| Crystal | Symmetry | Case | Theory | Result |
|---|---|---|---|---|
| orthorhombic Ga16Cr3TlSc2Ge2 | Pmm2, #25 | - | ML-r²SCAN | imaginary part of the dielectric constant due to interband transitions at 1 eV 53.0 |
| orthorhombic ZnRhPdTi | Pmmm, #47 | - | ML-r²SCAN | reflection dip wavelength λ_dip 523 nm |
| tetragonal Al3Ni4B2 | P4/mmm, #123 | - | ML-r²SCAN | imaginary part of the dielectric constant due to interband transitions at 0.5 eV 52 |
| triclinic Cr7Ti4GeP12O48 | P-1, #2 | - | ML-r²SCAN+U and HSE06 | sub-bandgap reflectance 0.087 |
| orthorhombic ZnNi3Nb2 | Fmmm, #69 | - | ML-r²SCAN | volume-normalized absorption cross section of a small nanosphere in water (700–1350 nm) 4.32 μm²/μm³ |
| Tm3Co2Ge4 | C2/m | - | ML-r²SCAN | ρλ figure of merit along the worst transport axis 44.2 ×10⁻¹⁶ Ω m² |
| L12 Ni3Si(111) on top of hexagonal WS2(0001) | - | - | ML-r²SCAN+rVV10 | interfacial dipole energy 0.51 eV |
| monoclinic AsSe2 | P21, #4 | - | ML-r²SCAN+rVV10 shifted to the HSE06 gap | n(589 nm) 3.82 |
| tetragonal ScGaN2 | P-4m2, #115 | at a temperature of 300 K | ML-r²SCAN | median mean free path Λ of thermal energy carriers 95 nm |
| cubic RhTiNb6 | Pm-3, #200 | - | ML-r²SCAN | mean atomic volume 17.4 A^3/atom |
| tetragonal BaSr2Si2O7 | P-421m, #113 | - | ML-r²SCAN | largest electromechanical coupling k_t² 0.01 % |
| monoclinic RuMo2Ba3Te9 | Cm, #8 | at a temperature of 300 K | ML-r²SCAN+U | κ-weighted median phonon speed 1.43 km s⁻¹ |
| monoclinic AlScSrO4 | C2, #5 | - | ML-r²SCAN | vib. free energy (200 K) 60.1 meV/atom |
| orthorhombic Sn2Ca2S5 | Cmc21, #36 | (010)-oriented surface | ML-r²SCAN+rVV10 | predicted band gap at the surface 1.08 eV |
| CsNpI6 | R-3 | - | ML-r²SCAN+rVV10 | mass density 5.22 g/cm^3 |
| monoclinic LuFeBaO4 | C2, #5 | - | ML-r²SCAN | highest phonon frequency ω_max 714 cm-1 |